# Estimates from a network trained on simulations for possibly hypothetical materials (not simulated directly)

cubic K2SiF6(110) grown on cubic LiBr(100) by ML-r2SCAN+rVV10 with HSE06 band edges => ΔE_v (K2SiF6 relative to LiBr) -4.0 eV
Ca3BiN (Pm-3m), (110) surface by ML-r2SCAN+rVV10 => surface formation energy 1.1 J/m²
CaLa2O4(110) slab (Cmcm, orthorhombic) by an ML model of the study of adsorption in HSE06 (starting from r2SCAN's structures) => CO adsorption energy (HSE06) -0.4 eV
Pd2B contact to GaN(000-1) by ML-r²SCAN => interface energy 1.3 J/m²
CsRbTlGaO4(102) slab (I-4, tetragonal), from the bulk band edges by ML-r2SCAN+U => ionization potential 4.9 eV
Be24C9N4 (I4/m), (301) surface by ML-r²SCAN => surface formation energy 1.6 J/m²
Pmn21 Ag3PSe4(110) on F-43m AlAs(110) by ML-r2SCAN+rVV10 (remark: this method failed a lab check) => work of separation W_sep 0.6 J/m²
Na2HfSe2S (C2/m, monoclinic) by ML-r²SCAN => estimated E_gap 2.1 eV
AgMg(110) on Nb2O5(111) (B-type pentoxide structure) by ML-r2SCAN+rVV10 with HSE06 band edges => n-type Schottky barrier height 0.4 eV
Ba7Ag3N2 (Cmmm, orthorhombic) by ML-r²SCAN => modulus of rigidity 12 GPa
Fm-3m MgO(100) on Cmc21 Rb2S3(110) by ML-r2SCAN+rVV10 with HSE06 band edges => ΔE_v (MgO relative to Rb2S3) -1.7 eV
SrMn2P2(0001) slab (P-3m1, trigonal) by ML-r2SCAN+rVV10 => ionization potential 3.7 eV